Surrogate-model predictions

With ML-estimated HSE06, we obtain for a nearest-neighbor pair of a Fe interstitial and As in place of one C atom in diamond (C) (remark: shallow levels aren't counted) a +2/+1 level, VBM-referenced of 2.29 eV.
With surrogate HSE06, we obtain for a complex of Be at an In site and a Mo atom occupying an In site in bixbyite In2O3 (remark: shallow levels aren't counted) a +2/+1 level, VBM-referenced of 2.06 eV.
With ML-HSE06, we obtain for a complex of B replacing a Be atom and C in place of one O atom in bromellite (BeO) (remark: shallow levels aren't counted) a -1/-3 ionization level above the VBM of 8.92 eV.
Calculations on As substituting for Si paired with substitutional Mg on the Si sublattice in beta-Si3N4 with ML-HSE06 (remark: shallow levels aren't counted) yield a ε(-1/-3) above the valence band maximum of 4.56 eV.
Calculations on the O_Hf-Zr_Hf complex in hafnon, HfSiO4 with estimated HSE06 (remark: shallow levels aren't counted) yield a -5/-6 ionization level above the VBM of 7.22 eV.
Calculations on an interstitial C atom paired with Zr substituting for C at nearest-neighbour distance in 4H-SiC with ML-predicted HSE06 (remark: shallow levels aren't counted) yield a E(+1/0) − E_VBM of 1.75 eV.
With ML-estimated HSE06, we obtain for the H interstitial immediately neighbouring a single Cu atom replacing Si in α-quartz SiO2 (P3221) (remark: shallow levels aren't counted) a (0/-1) level measured from the valence band maximum of 2.26 eV.
With ML-predicted HSE06, we obtain for Mg substituting for Al and a single O interstitial side by side in wurtzite AlN (remark: shallow levels aren't counted) a -1/-3 level relative to the VBM of 3.69 eV.
Calculations on the Cl_P-Ti_Ga pair in zinc-blende GaP (F-43m) with ML-HSE06 (remark: shallow levels aren't counted) yield a ε(+2/+1) − E_V of 0.84 eV.
Calculations on a nearest-neighbor pair of a tungsten atom occupying a hafnium site and a lithium atom occupying a hafnium site in monoclinic HfO2 (P21/c) with surrogate HSE06 (remark: shallow levels aren't counted) yield a +1/-1 charge-state transition energy above the VBM of 1.23 eV.
With ML-HSE06, we obtain for the Cu_Zn-Cu_i pair in zinc-blende ZnS (remark: shallow levels aren't counted) a +1/0 ionization level above the VBM of 0.81 eV.
With ML-HSE06, we obtain for Be in place of one W atom paired with a missing S atom in bulk 2H-WS2 (remark: shallow levels aren't counted) a location of ε(-2/-3) above the valence band edge of 1.13 eV.
Calculations on a nearest-neighbor pair of a N atom at an interstitial site and Cl replacing a N atom in α-GaN with ML-predicted HSE06 (remark: shallow levels aren't counted) yield a transition level for +3/+1 relative to the VBM of 0.26 eV.
Calculations on a complex of Mo at a Sn site and substitutional S on the O sublattice in rutile SnO2 (P42/mnm) with ML-HSE06 (remark: shallow levels aren't counted) yield a ε(+2/+1) referenced to the valence band edge of 1.98 eV.
Calculations on W on Zr's site next to interstitial Li in baddeleyite (ZrO2) with ML-estimated HSE06 (remark: shallow levels aren't counted) yield a ε(0/-1) referenced to the valence band edge of 4.97 eV.
With ML-HSE06, we obtain for Li on Ti's site next to interstitial F in rutile TiO2 (P42/mnm) (remark: shallow levels aren't counted) a E(-2/-4) − E_VBM of 1.16 eV.
Calculations on substitutional P on the O sublattice paired with an extra, interstitial O atom in cubic Y2O3 (Ia-3) with ML-estimated HSE06 (remark: shallow levels aren't counted) yield a ε(+1/-1) referenced to the valence band edge of 3.33 eV.
With estimated HSE06, we obtain for a nearest-neighbor pair of interstitial Co and a vacant O site in wurtzite ZnO (remark: shallow levels aren't counted) a transition level for +2/+1 relative to the VBM of 1.3 eV.
Calculations on the C_Ga-Cu_Ga pair in zinc-blende GaAs (F-43m) with estimated HSE06 (remark: shallow levels aren't counted) yield a transition level for 0/-1 relative to the VBM of 0.29 eV.
Calculations on Ge occupying one Ga site immediately neighbouring Re occupying one Ga site in β-Ga2O3 with ML-HSE06 (remark: shallow levels aren't counted) yield a position of the +2/+1 level above the VBM of 3.25 eV.
Calculations on gold on the silicon site next to platinum on the silicon site in diamond cubic Si (Fd-3m) with ML-predicted HSE06 (remark: shallow levels aren't counted) yield a E(0/-1) − E_VBM of 0.57 eV.
With estimated HSE06, we obtain for a complex of substitutional fluorine on the oxygen sublattice and selenium in place of one oxygen atom in θ-Al2O3 (remark: shallow levels aren't counted) a ε(+2/+1) − E_V of 0.88 eV.
With ML-predicted HSE06, we obtain for Be on La's site next to Zr on La's site in rhombohedral LaAlO3 (remark: shallow levels aren't counted) a +3/+2 level, VBM-referenced of 0.12 eV.
With surrogate HSE06, we obtain for the N_O-Li_i pair in hexagonal La2O3 (remark: shallow levels aren't counted) a +6/+5 charge-state transition energy above the VBM of 1.15 eV.
Calculations on a nearest-neighbor pair of a Lu_Hf substitution and a F atom occupying an O site in Hf0.5Zr0.5O2 in hafnia's polar orthorhombic form, with Hf and Zr in alternate (001) planes with ML-predicted HSE06 (remark: shallow levels aren't counted) yield a transition level above valence band (+1/0) of 0.43 eV.
Calculations on the 1NN complex of the Ni interstitial with an extra Co atom between lattice sites in molybdenite (MoS2) (P63/mmc) with surrogate HSE06 (remark: shallow levels aren't counted) yield a location of ε(+1/0) above the valence band edge of 1.15 eV.
Calculations on Ti at a site normally held by B with P at a site normally held by B as its nearest neighbour in cubic BAs with ML-estimated HSE06 (remark: shallow levels aren't counted) yield a +1/0 level relative to the VBM of 1.35 eV.
Calculations on the first-neighbour pair formed by the N-on-O substitution and Ni on the Mg sublattice in MgO (Fm-3m) with ML-predicted HSE06 (remark: shallow levels aren't counted) yield a +3/+2 level, VBM-referenced of 0.47 eV.
Calculations on one La atom in place of a host Zr atom with Mg substituting for Zr as its nearest neighbour in zircon (ZrSiO4) with ML-predicted HSE06 (remark: shallow levels aren't counted) yield a -2/-3 level, VBM-referenced of 1.56 eV.
With estimated HSE06, we obtain for a Be_In substitution next to a Fe atom occupying an In site in zinc-blende InP (remark: shallow levels aren't counted) a transition level for 0/-1 relative to the VBM of 0.21 eV.
Calculations on the Re-on-Zn substitution immediately neighbouring a single La atom replacing Zn in zinc-blende ZnTe with estimated HSE06 (remark: shallow levels aren't counted) yield a thermodynamic charge transition level (+2/+1) from the valence band of 0.89 eV.
Calculations on a single Be atom replacing In adjacent to Na at an interstitial site in InGaZnO4 (P2/m) (an ordered alloy) with ML-HSE06 (remark: shallow levels aren't counted) yield a transition level for +1/0 relative to the VBM of 0.45 eV.